formula; symmetry; case; functional; remark; result
amorphous As17Se83; -; -; ML-r²SCAN+D3; a learned potential made the glass; E_form 0.0 eV atom⁻¹
FeAs3; Im-3; -; ML-PBEsol; -; formation energy -0.2 eV atom⁻¹
C7H7PbNO6; Cmcm; -; ML-r²SCAN+rVV10; without LO-TO splitting; ω_max(Γ) 3557 1/cm
Sc4GeSeS2; P2/m; -; ML-r2SCAN; -; predicted band gap 0.0 eV
melt-quenched amorphous Si0.68C0.24O0.08 (ρ = 2.451 g/cm³); -; -; ML-r²SCAN+rVV10; a learned potential made the glass; E-modulus 151 GPa
monolayer ZrS2 on As(0001); -; -; ML-r²SCAN+rVV10 with HSE06 band edges; this method failed a lab check; ΦBn 0.3 eV
AuCu on GaN(0001); -; -; ML-r2SCAN; -; interfacial energy σ 1.4 J/m^2
Na3Gd2LaO6; C2/m; -; ML-r²SCAN+rVV10, without spin-orbit coupling, averaged at 300 K, over all directions; -; ⟨mh*⟩ 4 m0
zinc blende AlSb; -; Al_i; ML-r²SCAN+rVV10 with HSE06 band edges; further charges may be stable; donor level (+/0) above Ev 1.7 eV
Ga3Si7 (111); Im-3m; -; ML-PBEsol; -; vacuum work function 4.4 eV
BiRa2TlO6; I4/m; -; ML-r2SCAN; -; optical dielectric constant calculated with r2SCAN 6.8
MnCo7Sb16O48; Cmmm; -; ML-r²SCAN+U; -; formation energy -1.6 eV atom⁻¹
NpNiPb2O8 (110); Cmmm; from the bulk band edges; ML-HSE06; -; ionisation energy 8.1 eV
PbRb2GeO4; Pmmn; -; ML-r2SCAN; without LO-TO splitting; ω_max(Γ) 789 1/cm
a-Al0.7Sc0.3O1.5/WS2 monolayer gate stack; -; -; ML-r²SCAN with hybrid band edges; "a learned potential made the glass; this method failed a lab check"; conduction band discontinuity (Al0.7Sc0.3O1.5 relative to WS2) 2.1 eV
ZrSr3C4 (01-15); R-3m; -; ML-r2SCAN; -; surface energy γ 0.6 J/m^2